According to ML-HSE06, CsSbSe3 [P21, monoclinic] has a predicted VBM–CBM gap of 1.90 eV. At the ML-HSE06 level, Cs5Er2Al3Ge20Se50 [P-1, triclinic] (remark: 4f levels left out) shows a predicted VBM–CBM gap of 2.17 eV. At the ML-GW (G0W0@HSE06) level, Ni2FeTeO6 [R3m] shows a predicted VBM–CBM gap of 1.58 eV. At the ML-HSE06 level, LiRhO2 [R-3m, rhombohedral] shows a predicted VBM–CBM gap of 3.41 eV. According to ML-HSE06, C11H12N4O [P-1, triclinic] has a predicted VBM–CBM gap of 3.83 eV. At the ML-HSE06 level, C8H8Cl2CoAs2S2 [C2/c] shows a predicted VBM–CBM gap of 3.10 eV. According to ML-HSE06, Gd3LaO6 [C2/m, monoclinic] has a predicted VBM–CBM gap of 5.17 eV. According to ML-GW (G0W0@r2SCAN), Y12CuGe5MoS30 [C2/c, monoclinic] has a predicted VBM–CBM gap of 1.32 eV. At the ML-HSE06 level, LaTa3O9 [P6/m, hexagonal] shows a predicted VBM–CBM gap of 5.24 eV. According to ML-HSE06, Fr6PdTa4Cl4F24 [P-1, triclinic] has a predicted VBM–CBM gap of 3.87 eV. According to ML-HSE06, Cs2Gd2Te2Se4S [P1] has a predicted VBM–CBM gap of 1.31 eV. At the ML-HSE06 level, Sr5Pu3O12 [P-62m] shows a predicted VBM–CBM gap of 0.07 eV. At the ML-HSE06 level, KTa3Mo2O14 [R-3m] shows a predicted VBM–CBM gap of 4.15 eV. According to ML-HSE06, TaVO5 [P21, monoclinic] has a predicted VBM–CBM gap of 3.57 eV. According to ML-HSE06, K2Co3V2O8(OH)2 [C2/m, monoclinic] has a predicted VBM–CBM gap of 3.72 eV. At the ML-HSE06 level, NaReO4 [P-1, triclinic] shows a predicted VBM–CBM gap of 5.70 eV. According to ML-HSE06, Hf3SSe5 [P31m] has a predicted VBM–CBM gap of 1.19 eV. According to ML-HSE06, Cs3Np2Br9 [P-3m1, trigonal] has a predicted VBM–CBM gap of 3.32 eV. At the ML-HSE06 level, Co3(C2O4)(HfO3)2 [C2/m, monoclinic] shows a predicted VBM–CBM gap of 4.19 eV. According to ML-HSE06, Rb2BaNaPu2Br12 [P21/c, monoclinic] has a predicted VBM–CBM gap of 0.30 eV. At the ML-HSE06 level, SrRu2O8 [R-3, rhombohedral] shows a predicted VBM–CBM gap of 0.69 eV. According to ML-HSE06, CaAlF5 [C2/c] has a predicted VBM–CBM gap of 9.61 eV. At the ML-HSEsol level, MgAuIn [P-62m] shows a predicted VBM–CBM gap of 0.00 eV. According to ML-HSE06, SrGe2S5 [Cmmm, orthorhombic] has a predicted VBM–CBM gap of 2.55 eV. At the ML-HSE06 level, BaTaO2(AsO4) [P-3m1, trigonal] shows a predicted VBM–CBM gap of 4.49 eV. According to ML-HSE06, MgIn2O4 [P21] has a predicted VBM–CBM gap of 3.08 eV. According to ML-HSE06, NiNb3(PO4)6 [P1, triclinic] has a predicted VBM–CBM gap of 2.08 eV. At the ML-G0W0 with spin-orbit coupling level, alpha-BaSn(PO4)2 shows a predicted VBM–CBM gap of 7.38 eV. According to ML-HSE06, SrAg3GaSe4 [I222, orthorhombic] has a predicted VBM–CBM gap of 0.67 eV. At the ML-HSE06 level, C4H8Cl2O2Sn [P21/c] shows a predicted VBM–CBM gap of 5.45 eV. According to ML-HSE06, Fr2HgO2 [P21] has a predicted VBM–CBM gap of 3.19 eV. According to ML-HSE06, Y4LiBiS8 [R3m, rhombohedral] has a predicted VBM–CBM gap of 2.88 eV.